According to ML-r2SCAN+rVV10, tetraindium triselenide (In4Se3) (Pnnm) has a bulk modulus of 33.6 GPa.
According to ML-r2SCAN+rVV10, Pb4SnO5 (I4/mmm) has a bulk modulus of 43.6 GPa.
At the ML-PBE0 level, CsGeLaF6 (I4mm) shows an εs of 11.7.
At the ML-r2SCAN level, K4OsO4 (I4/m) shows an effective mass (holes) of 33 m₀.